# Values estimated by a neural network (not first-principles results)

ML-r²SCAN run on monoclinic barium aluminum germanide Ba₂AlGe₂ (space group No. 9) finished: energy of zero-point lattice vibrations = 23 meV per atom
ML-r²SCAN run on triclinic Zr₃Te₈O₂₂ (space group No. 2) finished: energy of zero-point lattice vibrations = 63 meV per atom
ML-r²SCAN run on cubic ordered K₀.₅Na₀.₅SiF₆ (space group No. 198) finished: energy of zero-point lattice vibrations = 64 meV per atom
ML-r²SCAN run on monoclinic manganese zinc silicide MnZnSi (space group No. 7) finished: energy of zero-point lattice vibrations = 39 meV per atom
ML-r²SCAN+rVV10 run on triclinic MgCa₂O₈(O₂) (space group No. 2) finished: energy of zero-point lattice vibrations = 64 meV per atom
ML-r²SCAN run on rhombohedral cesium dysprosium sulfide CsDyS₂ (space group No. 166) finished: energy of zero-point lattice vibrations = 28 meV per atom
ML-r²SCAN+rVV10 run on SrCa3Lu8O16 (space group P21/c) finished: energy of zero-point lattice vibrations = 56 meV per atom
ML-r²SCAN run on orthorhombic Ca-Co-Zn compound Ca₂Co₂Zn (space group No. 71) finished: energy of zero-point lattice vibrations = 28 meV per atom